Within ML-r2SCAN+rVV10, a neutral Bi vacancy in TlBiTe2 in R-3m (Bi-rich) is found to have a formation energy of 1.92 eV.
A neutral N vacancy in Zr3AgN in Pm-3m (N-rich) was studied in ML-r2SCAN, where its formation energy equals 4.73 eV.
Within ML-r2SCAN+rVV10, a neutral Ti monovacancy in Bi2CuTiS5 in Cmc21, #36 (μ_Ti at the Ti-rich limit) is found to have a formation energy of 4.27 eV.
A neutral Ag monovacancy in Zn7Ag3Br17 in R3m, #160 (μ_Ag at the Ag-rich limit) was studied in ML-r2SCAN+rVV10, where its formation energy equals 0.83 eV.
A neutral Ni monovacancy in Ni2CuGe3 in Cmmm, #65 (μ_Ni at the Ni-rich limit) was studied in ML-r2SCAN, where its formation energy equals 1.18 eV.
Within ML-r2SCAN+rVV10, a neutral Te monovacancy in copper aluminum ditelluride in C2/m, #12 (μ_Te at the Te-rich limit) is found to have a formation energy of 2.50 eV.
Within ML-r2SCAN, a neutral Cd monovacancy in chalcopyrite cadmium silicon phosphide (μ_Cd at the Cd-rich limit) is found to have a formation energy of 3.18 eV.
Within ML-r2SCAN, a neutral Ta monovacancy in TaScGe in P-62m, #189 (μ_Ta at the Ta-rich limit) is found to have a formation energy of 2.24 eV.
Within ML-r2SCAN, a neutral Cd monovacancy in ordered Mg0.75Cd0.25O in Cm, #8 (μ_Cd at the Cd-rich limit) is found to have a formation energy of 5.51 eV.
A neutral N monovacancy in Sr2C5N8 in Pmn21, #31 (μ_N at the N-rich limit) was studied in ML-r2SCANh, where its formation energy equals 2.02 eV.
Within ML-r2SCAN+rVV10, a neutral Be monovacancy in ZnBe3Se4 in P63mc, #186 (μ_Be at the Be-rich limit) is found to have a formation energy of 3.70 eV.
Within ML-r2SCAN, a neutral C vacancy in Sc4Hf11C14 in C2/m (C-rich) is found to have a formation energy of 0.69 eV.
Within ML-r2SCAN+U, a neutral O vacancy in MgFeV2O8 in P-1 (O-rich) is found to have a formation energy of 0.50 eV.
A neutral Sn monovacancy in Sn5Si in R-3m, #166 (μ_Sn at the Sn-rich limit) was studied in ML-r2SCAN, where its formation energy equals 1.72 eV.
Within ML-r2SCAN, a neutral Cu monovacancy in Cu3BiSe4 in I-42m, #121 (μ_Cu at the Cu-rich limit) is found to have a formation energy of 0.75 eV.
A neutral vanadium monovacancy in Cs2RbVTe3Se in Pmn21, #31 (μ_V at the V-rich limit) was studied in ML-r2SCAN+rVV10, where its formation energy equals 3.75 eV.
A neutral C monovacancy in V8Ga2C3N3 in P-3m1, #164 (μ_C at the C-rich limit) was studied in ML-r2SCAN, where its formation energy equals 0.76 eV.
Within ML-r2SCAN, a neutral Ru monovacancy in Ru3Ir4 in I4/mmm, #139 (μ_Ru at the Ru-rich limit) is found to have a formation energy of 2.24 eV.
Within ML-r2SCAN, a neutral Ir monovacancy in YIrSe in Pnma, #62 (μ_Ir at the Ir-rich limit) is found to have a formation energy of 0.02 eV.
Within ML-r2SCAN, a neutral Ag monovacancy in Tb2PdAg in Fm-3m, #225 (μ_Ag at the Ag-rich limit) is found to have a formation energy of 0.96 eV.
A neutral S monovacancy in arsenic trisulfide in R-3m, #166 (μ_S at the S-rich limit) was studied in ML-r2SCAN+rVV10, where its formation energy equals 0.98 eV.
A neutral La monovacancy in La2NiCu3Si4 in P-4m2, #115 (μ_La at the La-rich limit) was studied in ML-r2SCAN, where its formation energy equals 4.97 eV.
A neutral Ra monovacancy in Ra3Bi3O8 in P-1, #2 (μ_Ra at the Ra-rich limit) was studied in ML-r2SCAN+U, where its formation energy equals 6.37 eV.
Within ML-r2SCAN, a neutral Ge vacancy in V6MnGe in P4/mmm (Ge-rich) is found to have a formation energy of 4.00 eV.